Approximate values from a learned model for materials that may not exist:

compound & symmetry & case & theory & remark & result \\
\hline
Cr & Im-3m & dilute Al solute & ML-r²SCAN & - & E$_{sol}$ relative to the pure solute element -0.4 eV \\
KNaReCl6 & P-31c & - & ML-r2SCAN+rVV10 & - & effective mass of a hole (m*$_{h}$) 12 m_0 \\
orthorhombic O$_{3}$RuSr(010) & - & - & ML-RPBE & - & RPBE-calculated chlorine adsorption energy ΔE_Cl* -1.0 eV \\
amorphous Mo72Fe15Zr8Si5 & - & - & ML-r²SCAN & a learned potential made the glass & dens. 9.1 g cm⁻³ \\
amorphous tantalum tellurium oxide (Ta$_{0.94}$Te$_{0.06}$O$_{2.47}$) & - & - & ML-r2SCAN+rVV10 & a learned potential made the glass & dens. 7.4 g cm⁻³ \\
Ga2S3 & P-1 & neutral S vacancy, S-rich & ML-r2SCAN+rVV10 & - & formation energy E$_{f}$ 1.7 eV \\
AlAs/Zn0.375Cd0.1875Mg0.4375S0.375Se0.625 on GaAs(110) & - & - & ML-HSE06 + spin-orbit coupling & this method failed a lab check & conduction-band offset (second layer minus the first layer) -0.2 eV \\
Hf$_{3}$S$_{8}$Zr & R-3m, no. 166 & interstitial hydrogen atom (H$_\text{i}$) & ML-HSE & further charges may be stable & donor level (+1/0) above E$_{v}$ 1.7 eV \\
Al$_{7}$CIO$_{8}$ & P1, no. 1 & - & ML-DD-r2SCANH with spin-orbit coupling & - & estimated band gap E$_{g}$ 5.9 eV \\
orthorhombic Y$_{3}$Ge$_{4}$(001)/trigonal AgScSe$_{2}$(0001) contact & - & - & ML-r2SCAN+rVV10 with HSE06 band edges & this method failed a lab check & Schottky barrier to the conduction band 0.3 eV \\
LaPd$_{5}$–β-Ga$_{2}$O$_{3}$(-201) interface & - & - & ML-r²SCAN & - & interface energy per unit area -0.1 J/m^2 \\
Ti$_{2}$Ga$_{3}$–6H-SiC(0001) interface & - & - & ML-r²SCAN & - & interface energy per unit area 1.6 J/m^2 \\